Surrogate-model predictions

P42/nmc Nb4O5(100) on I-42d CuGaS2(101) / estimated r2SCAN+rVV10 (remark: this method failed a lab check: work of separation) / work of separation (WoS) 2.21 J m⁻²
Fm-3m Rb2PtCl6(110) on Pnma SrH2(100) / estimated r2SCAN+rVV10 / work of separation (WoS) 0.37 J m⁻²
P63mc MoN(10-10) on P4/mmm Sr2Nb5O9(001) / estimated r2SCAN+rVV10 / work of separation (WoS) 2.01 J m⁻²
Im-3m Na(110) on Fm-3m K2O(110) / estimated r2SCAN+rVV10 (remark: this method failed a lab check: work of separation) / work of separation (WoS) 0.5 J m⁻²
NiSb2(010) on Ti5Si3(10-10) / estimated r2SCAN+rVV10 / work of separation (WoS) 2.67 J m⁻²
Fm-3m LaMg3(100) on Pm-3n W(100) / estimated r2SCAN+rVV10 / work of separation (WoS) 3.57 J m⁻²
TaGe2(0001) on PdCu3(111) / estimated r2SCAN+rVV10 / work of separation (WoS) 3.3 J m⁻²
ZrB2(11-20) on NbP(001) / estimated r2SCAN+rVV10 / work of separation (WoS) 4.13 J m⁻²
Pnma MoO3(100) on I4/mmm Tb2O2Te(102) / estimated r2SCAN+rVV10 / work of separation (WoS) 1.1 J m⁻²
MoN(10−11) (δ-MoN type)–Pb(001) interface / estimated r2SCAN+rVV10 (remark: this method has passed no lab check, and failed one on pairs that react) / interfacial cleavage energy 1.6 J m⁻²
MnPt(001) on Ca3WO6(001) / estimated r2SCAN+rVV10 (remark: this method failed a lab check: work of separation) / work of separation (WoS) 1.91 J m⁻²
Mg(10-10) on TaAs(001) / estimated r2SCAN+rVV10 / work of separation (WoS) 2.74 J m⁻²